alpha-hexacelsian (BaAl₂Si₂O₈) by ML-r²SCAN (remark: without LO-TO splitting) → highest zone-center phonon frequency 1158 cm⁻¹